# Surrogate-model predictions for possibly hypothetical materials (not simulated directly)

Sr₂Hf₃Te₈ (C2/m, monoclinic) | ML-r²SCAN | total (electronic + ionic) dielectric constant: 20.9